Estimates, from a fitted model

For each compound: ML-estimated E_g [eV]; ML-estimated enthalpy of formation from the elements [eV/atom]; ML-estimated thermal conductivity [W/(cm K)]; ML-estimated static permittivity
CuBr0.95Cl0.05 | 3.0 -0.54 0.0085 7.2
Cu2MnGe3Se6 | 1.4 -0.39 0.0140 14
CsGe0.99Mn0.01I3 | 1.6 -0.94 0.00454 16
Ag3ZrRbTeS3 | 1.9 -0.86 0.00379 8
CsTl0.36Rb0.54Cl3 | 3.1 -1.79 0.0055 7.3
CdP6C10 | 2.7 0.51 0.077 5.6
ScCu0.94Co0.06O2 | 3.7 -2.65 0.054 12
GePdAs | 0.73 -0.35 0.111 24
Fe2LuSe4 | 0.34 -0.95 0.0197 17
NiRbO | 1.3 -1.09 0.0407 8
BaK2GeS4 | 3.8 -1.49 0.0124 9
TeO1.6S0.4 | 2.9 -0.96 0.0216 16
Mg3As1.4Sb0.6 (P-3m1) | 1.0 -0.67 0.0185 21
AgHg2InO4 | 1.9 -0.83 0.0325 9
K2Sm2Ga2Se3S4 | 2.6 -1.62 0.0112 11
As2S0.03Se2.97 | 1.9 -0.17 0.0120 13
Bi3Cu2RbO7 | 1.5 -1.22 0.0170 19
BaB3O3 | 3.7 -2.42 0.0371 8
Pr2GeS5 | 2.4 -1.69 0.0136 16
RbNaCrP2O7 | 3.0 -2.54 0.0223 6.8
TbLaAs2O8 | 5.4 -2.69 0.0414 12
BiTa2LuO8 | 3.5 -2.88 0.0153 41
TbV0.9Mg0.1S4 | 1.5 -1.44 0.0174 12
InZnSmO4 | 3.7 -2.56 0.064 13
Sr2Zn0.5Ni0.5TeO6 | 3.8 -2.28 0.0204 14
CdTe0.5Se0.5 | 1.4 -0.60 0.0336 10
Mg4InSe6Ag | 2.3 -1.10 0.0112 9
Mg0.8Ti1.2N2 | 1.9 -1.60 0.092 45
Cu0.96Fe0.04O | 1.5 -0.81 0.055 13
In0.4Sn0.6Bi2Te4 | 0.25 -0.26 0.0057 130
Na0.1Li5.9GdB3O9 | 6.2 -2.75 0.0262 9
Rb2Pb0.1Ti0.9Cl6 | 2.3 -2.03 0.0064 8